| Formula | Symmetry | System | Theory | Thermal diffusivity α (lattice only) [mm²/s] |
|---|---|---|---|---|
| CdLaB3O7 | Cmme, orthorhombic | at 300 kelvin | ML-r²SCAN+U | 2.72 |